# Estimates from a network trained on simulations (not calculations)

ML-r2SCAN+rVV10 run on Pd(111)/1L BiOCl finished: unrelaxed work of separation = 0.61 J/m²
ML-DFT-r2SCAN run on HfC on an InGaP2(110) substrate finished: interface energy = 0.61 J/m²
ML-r2SCAN+rVV10 run on cesium bismuth silver chloride (CsBiAg2Cl6) (R-3) finished: formation energy = -1.22 eV per atom
ML-DFT-r2SCAN run on SrLiGaAs3P (P2/c) finished: electron effective mass = 0.33 electron masses
ML-DFT-r2SCAN run on Sc13Nb2Cu10Pd9Ru2 (Cm) finished: predicted band gap = 0.00 eV
ML-DFT-HSE06 run on NaLuB2O5 (P1) finished: predicted band gap = 6.26 eV
ML-DFT-r2SCAN run on Mo5Si3 on BP(001) finished: interface energy = 1.77 J/m²
ML-DFT-r2SCAN run on Al alloyed with C (T = 450 K) finished: free energy of segregation to grain boundaries = -0.51 eV
ML-DFT-r2SCAN run on gadolinium oxyorthosilicate (Pnma) finished: static dielectric constant = 13.0
ML-HSEsol run on Ir2Ga3Te3 (R-3) finished: electronic permittivity = 15.3
ML-DFT-r2SCAN run on Sn2SiO4 (Cc), evaluated at temperature T = 300 K finished: isotopically pure lattice thermal conductivity = 1.52 W/(m K)
ML-r2SCAN+rVV10 run on P2/c InNbO4(010) with an Im-3m Nb(110) overlayer (remark: this method failed a lab check) finished: work of separation = 2.75 J/m²
ML-DFT-r2SCAN run on Cu2MgAsSe4 (I-42m) finished: predicted band gap = 0.00 eV
ML-r2SCAN on a learned potential's paths run on RbK2AsO4 (I-42m), Rb hopping between interstitial positions, ion charge: 2, path: the easiest finished: migration barrier = 0.10 eV
ML-r2SCAN+rVV10 run on CdSe (P3221), temperature: 300 finished: mean lattice thermal conductivity with one isotope of each element at 300 K by the Boltzmann equation in r2SCAN = 0.73 W/(m K)
ML-DFT-r2SCAN run on a-SiTaON (26.6 at.% Si, 7.5 at.% Ta, 53.3 at.% O and 12.5 at.% N) (remark: a learned potential made the glass) finished: formation energy = -2.47 eV/atom
ML-DFT-HSE06 run on Zn2H7C2N9O5 (P4/nmm) finished: static dielectric constant = 4.93
ML-DFT-r2SCAN run on Ca2Pt2Al3 intermetallic (C2/m) finished: shear modulus = 46.9 GPa
ML-DFT-r2SCAN run on lead scandium telluride (PbSc2Te4) (I4_1/amd) finished: predicted band gap = 0.73 eV
ML-HSE06 + SOC run on AlAs0.875Sb0.125/In0.25Al0.3125Ga0.4375As heterojunction, coherently strained to (001)-oriented ZnSe (remark: this method failed a lab check) finished: electron barrier from the first layer into the second = 0.05 eV
ML-DFT-r2SCAN run on ordered Ba0.5Sr0.5GaNiPd (P2_1/c), (111)-oriented surface finished: surface energy = 0.89 J/m²
ML-r2SCAN+rVV10 run on amorphous germanium silicon lanthanum oxide (Ge0.49Si0.43La0.08O1.96) (remark: a learned potential made the glass) finished: formation energy = -2.41 eV/atom
ML-DFT-r2SCAN run on a-Ga-Se-S-Sb (29 at.% Se, 19 at.% S and 16 at.% Sb, balance Ga) (remark: a learned potential made the glass) finished: static dielectric constant = 15.7
ML-DFT-r2SCAN run on cesium palladium oxide (Cs2PdO2) (Immm) finished: electron effective mass = 2.31 electron masses
ML-DFT-r2SCAN run on zirconium indium carbide (Zr2In4C5) (R-3m) finished: phonon-limited resistivity at 300 K = 59 μΩ cm
ML-r2SCAN with HSE06 band edges run on HgTlAsS (R3m), Sn at the As position (Sn_As), under the most favorable growth conditions for the defect (remark: further charges may be stable) finished: formation energy with Fermi level in mid gap = 0.92 eV
ML-DFT-r2SCAN run on FeCo2NiPt2 intermetallic (Cmmm), neutral Fe-site vacancy (V_Fe), Fe-rich finished: formation energy = 1.85 eV
ML-r2SCAN on a learned potential's paths run on barium samarium rhodium oxide (Ba3SmRhO6) (R-3c), O vacancy (V_O) diffusion, ion charge: -2, path: the easiest finished: migration barrier = 1.01 eV
ML-r2SCAN+rVV10 run on Ag(001) on LaOBr(001) (matlockite type) (remark: this method failed a lab check) finished: work of separation = 0.38 J/m²
ML-DFT-r2SCAN run on LaYRhPt intermetallic (Amm2), (120)-oriented surface finished: surface energy = 1.08 J/m²
ML-r2SCAN with HSE06 band edges run on RhSnS (P21/c), As on S's site, in the growth that favours it most (remark: further charges may be stable) finished: formation energy with Fermi level in mid gap = 0.79 eV
ML-DFT-r2SCAN run on Zr2Rh3Si (R-3m) finished: formation energy = -0.96 eV per atom